Task: estimate the ML-r²SCAN result for amorphous potassium silicon sodium oxide (Si/(K+Si+Na) = 0.28, Na/(K+Si+Na) = 0.19) (remark: a learned potential made the glass).
Answer: static relative permittivity 7.5

Task: estimate the ML-r²SCAN result for amorphous aluminum silicon boron phosphorus oxide (Si/(Al+Si+B+P) = 0.32, B/(Al+Si+B+P) = 0.17, P/(Al+Si+B+P) = 0.04) (remark: a learned potential made the glass).
Answer: static relative permittivity 5.36

Task: estimate the ML-r²SCAN result for amorphous aluminum silicon phosphorus oxide (Si/(Al+Si+P) = 0.22, P/(Al+Si+P) = 0.03) (remark: a learned potential made the glass).
Answer: static relative permittivity 7.18

Q: What does ML-r²SCAN give for amorphous tungsten zirconium oxide (Zr/(W+Zr) = 0.41) (remark: a learned potential made the glass)?
A: The static relative permittivity is 13.2.